compound, space group, system, functional, E_f (close antisite pair) [eV]
Mo2Rh5Ir, Amm2, "Mo and Ir on each other's sites, charge: 0", ML-r2SCAN, 0.18
CaLa5B6, C2/m, "Ca and La on each other's sites, charge: 0", ML-r2SCAN, 0.07
BaAu₄, I4/m, "one gold and one barium atom with their lattice sites swapped, charge: 0", ML-r2SCAN, 2.58
ordered Cd₀.₅Zn₀.₅O, P-4m2, "one cadmium and one zinc atom with their lattice sites swapped, charge: 0", ML-r2SCAN+rVV10, -0.03
NbNi₄Zn₈, I4/mmm, "one nickel and one zinc atom with their lattice sites swapped, charge: 0", ML-r2SCAN, 0.28
Zr3BeB5, P-6m2, "Be and Zr on each other's sites, charge: 0", ML-r2SCAN, 6.06
Ti₂₁Nb₃Si₈, Amm2, "one silicon and one titanium atom with their lattice sites swapped, charge: 0", ML-r2SCAN, 1.46
Ga₅Nb₄Mn, P4/mmm, "one niobium and one gallium atom with their lattice sites swapped, charge: 0", ML-r2SCAN, 1.29
ZnPbO₃, R3c, "one lead and one zinc atom with their lattice sites swapped, charge: 0", ML-r2SCAN, 0.53
CdSnO₃, R3c, "one tin and one cadmium atom with their lattice sites swapped, charge: 0", ML-r2SCAN, 0.54
La₆In₂Ni₄Ir, P-62m, "one nickel and one lanthanum atom with their lattice sites swapped, charge: 0", ML-r2SCAN, 2.88
InIr₂, Fm-3m, "one iridium and one indium atom with their lattice sites swapped, charge: 0", ML-r2SCAN, 1.50
MoSi2, I4/mcm, "Si and Mo on each other's sites, charge: 0", ML-r2SCAN, 5.01
CoPdCu₃Zn₃, R3m, "one copper and one cobalt atom with their lattice sites swapped, charge: 0", ML-r2SCAN, -0.21
CaVO3, Pnma, "Ca and V on each other's sites, charge: 0", ML-r2SCAN+U, 2.98
Zr7TaC8, Fm-3m, "Ta and Zr on each other's sites, charge: 0", ML-r2SCAN, 0.03
AlGe₅Te₂S₃, P1, "one germanium and one tellurium atom with their lattice sites swapped, charge: 0", ML-r2SCAN+rVV10, 0.84
YThScGaCo, P4/mmm, "one gallium and one scandium atom with their lattice sites swapped, charge: 0", ML-r2SCAN, 1.49
Rh₄SnSb, P2₁/m, "one antimony and one rhodium atom with their lattice sites swapped, charge: 0", ML-r2SCAN, 2.27
ScTe, P4/nmm, "one tellurium and one scandium atom with their lattice sites swapped, charge: 0", ML-r2SCAN, 4.93
CsK₄CuAs₂, P6₃/mmc, "one cesium and one arsenic atom with their lattice sites swapped, charge: 0", ML-r2SCAN, 2.69
TiSi₁₀Mo₆Ru₂, P-3m1, "one titanium and one ruthenium atom with their lattice sites swapped, charge: 0", ML-r2SCAN, 0.54
La3AlN, Pm-3m, "Al and La on each other's sites, charge: 0", ML-r2SCAN+rVV10, 3.95
Gd2Tl18Te3S9, P-1, "Tl and Gd on each other's sites, charge: 0", ML-r2SCAN+rVV10, 0.70